Machine-learning estimates, not calculations

monoclinic HfO2, Te occupying one O site next to Sc on the Hf sublattice by ML-estimated HSE06 (remark: shallow levels aren't counted) → energy of the -1/-3 transition above the valence band top 5.65 eV
4H-SiC [P63mc], single B atom replacing C paired with F at an interstitial site at nearest-neighbour distance by ML-HSE06 (remark: shallow levels aren't counted) → ε(0/-2) above the valence band maximum 2.07 eV
bixbyite In2O3, Lu on In's site next to interstitial O by ML-estimated HSE06 (remark: shallow levels aren't counted) → energy of the +2/+1 transition above the valence band top 0.65 eV
diamond, substitutional chlorine on the carbon sublattice beside beryllium substituting for carbon by ML-predicted HSE06 (remark: shallow levels aren't counted) → thermodynamic +2/+1 level above the valence band 0.37 eV
wurtzite AlN [P63mc], interstitial O atom directly beside the Li_Al substitutional defect by estimated HSE06 (remark: shallow levels aren't counted) → 0/-1 charge-state transition energy above the VBM 1.5 eV
hexagonal La2O3, nearest-neighbour configuration of a single F interstitial and the N-on-O substitution by surrogate HSE06 (remark: shallow levels aren't counted) → ε(0/-1) − E_V 2.51 eV
zinc-blende CdTe [F-43m], complex of P occupying one Te site and Ag on the Cd sublattice at nearest-neighbour separation by estimated HSE06 (remark: shallow levels aren't counted) → transition level above valence band (-1/-2) 0.59 eV
Si-I, interstitial O atom adjacent to an interstitial Cu atom by surrogate HSE06 (remark: shallow levels aren't counted) → ε(+1/0) above the valence band maximum 1.07 eV
Hf0.5Zr0.5O2 in hafnia's polar orthorhombic form, with Hf and Zr in alternate (001) planes, Sr_Zr-Li_i pair by ML-estimated HSE06 (remark: shallow levels aren't counted) → transition level above valence band (-1/-3) 5.39 eV
bulk 2H-WS2, nearest-neighbor pair of a N atom at an interstitial site and Cu at a W site by ML-HSE06 (remark: shallow levels aren't counted) → energy of the -1/-2 transition above the valence band top 0.86 eV
zincblende SZn, interstitial F complexed with interstitial vanadium by surrogate HSE (remark: shallow levels aren't counted) → trap level E_t − E_v (0/-1) 3.31 eV
zinc-blende InP [F-43m], single P atom replacing In adjacent to one Nb atom in place of a host In atom by surrogate HSE06 (remark: shallow levels aren't counted) → ε(+4/+3) − E_V 0.08 eV
α-quartz SiO2 [P3221], nearest-neighbor pair of Lu at a Si site and As at a Si site by ML-estimated HSE06 (remark: shallow levels aren't counted) → ε(+1/0) referenced to the valence band edge 1.03 eV
zircon-type HfSiO4, Ge substituting for Hf in the first coordination shell of the Si-on-Hf substitution by surrogate HSE06 (remark: shallow levels aren't counted) → thermodynamic 0/-2 level above the valence band 4.73 eV
Si2N2O [Cmc21], Cl on O's site next to interstitial vanadium (V, which isn't a vacancy) by estimated DFT-HSE06 (remark: shallow levels aren't counted) → (4+/3+) level relative to the valence band maximum 0.11 eV
theta-Al2O3 [C2/m], V_O defect in the first coordination shell of the Cr_i defect by ML-estimated HSE06 (remark: shallow levels aren't counted) → +3/+2 level, VBM-referenced 2.18 eV
zinc-blende AlAs, F on As's site next to interstitial Li by ML-HSE06 (remark: shallow levels aren't counted) → thermodynamic charge transition level (+1/-1) from the valence band 1.39 eV
MgO [Fm-3m], nearest-neighbour configuration of interstitial H and a single Be atom replacing Mg by surrogate HSE06 (remark: shallow levels aren't counted) → transition level above valence band (+1/-1) 4.65 eV
beta-Si3N4 [P63/m], single Be interstitial and an interstitial Be atom side by side by ML-HSE06 (remark: shallow levels aren't counted) → transition level for 0/-2 relative to the VBM 5.15 eV
zinc-blende GaAs, Se_As substitutional defect and the F-on-As substitution side by side by ML-predicted HSE06 (remark: shallow levels aren't counted) → ε(+3/+1) referenced to the valence band edge 0.33 eV
monoclinic Ga2O3, one F atom in place of a host O atom as a nearest neighbour of Na occupying one Ga site by estimated HSE06 (remark: shallow levels aren't counted) → +1/0 thermodynamic level (from VBM) 0.8 eV
wurtzite GaN, Na on Ga's site next to P on N's site by ML-predicted HSE06 (remark: shallow levels aren't counted) → ε(0/-1) referenced to the valence band edge 1.18 eV
zinc-blende SiGe, hydrogen at an interstitial site complexed with vanadium at an interstitial site, ordered alloy phase by ML-estimated HSE06 (remark: shallow levels aren't counted) → transition level above valence band (+1/0) 0.54 eV
monoclinic ZrO2 [P21/c], extra Li atom between lattice sites paired with one W atom in place of a host Zr atom at nearest-neighbour distance by estimated HSE06 (remark: shallow levels aren't counted) → (0/-1) level measured from the valence band maximum 4.97 eV